Estimates from a network trained on simulations for materials that may not exist (not calculations).

Formula & Space group & System & Functional & Remark & Ionization potential [eV] \\
\hline
Fe2GeO5 & Pnma & (001) surface, from the bulk band edges & ML-hybrid DFT (HSE06) & - & 8.56 \\
magnesium zirconium sulfide Mg2ZrS4 & #55 & (100) slab, from the bulk band edges & ML-hybrid DFT (HSE06) & - & 6.91 \\
(001)-oriented Li2SnSiS4 surface & #8 & from the bulk band edges & ML-DFT (r2SCAN) & - & 5.27 \\
Tl4SiCS6 & P-1 & (01-1) surface, from the bulk band edges & ML-hybrid DFT (HSE06) & - & 5.31 \\
(11-20)-oriented Ba6NiSn(BO3)6 surface & #148 & from the bulk band edges & ML-DFT (r2SCAN) & - & 3.73 \\
(111)-oriented intermetallic CsRbZnSn surface & #40 & from the bulk band edges & ML-hybrid DFT (HSE06) & - & 2.35 \\
CsHF2 & I4/mcm & (112) surface, from the bulk band edges & ML-hybrid DFT (HSE06) & - & 8.44 \\
(112)-oriented CaZrSiTe5 surface & #15 & from the bulk band edges & ML-DFT (r2SCAN) & - & 5.38 \\
(010)-oriented Ga6Sb3AsP2 surface & #2 & from the bulk band edges & ML-DFT (r2SCAN) & - & 4.80 \\
(110)-oriented Ag2HgGeS4 surface & #121 & from the bulk band edges & ML-hybrid DFT (HSE06) & - & 6.47 \\
(211)-oriented gallium sesquisulfide surface & #140 & from the bulk band edges & ML-hybrid DFT (HSE06) & - & 6.75 \\
(001)-oriented ordered Mg0.5Zn0.5O surface & #62 & from the bulk band edges & ML-DFT (r2SCAN) & - & 6.54 \\
(001)-oriented SrGeOS2 surface & #19 & from the bulk band edges & ML-hybrid DFT (HSE06) & - & 6.21 \\
Ac(CN2)Br & P21/m & (001) surface, from the bulk band edges & ML-hybrid DFT (HSE06) & - & 6.74 \\
(010)-oriented Ag2HgSiSe2S2 surface & #42 & from the bulk band edges & ML-r2SCAN+rVV10 & - & 5.84 \\
(1-12)-oriented C9H13N4NdO9 surface & #2 & from the bulk band edges & ML-DFT (r2SCAN) & 4f levels left out & 6.50 \\